Compound; Symmetry; Method; Remark; Result
Ge2Ca2S6; Cmc2_1; ML-HSEsol; without LO-TO splitting; highest zone-center phonon 444 cm-1
C7H12AgBrCl2O7As; P-1; ML-HSE; -; predicted band gap 3.25 eV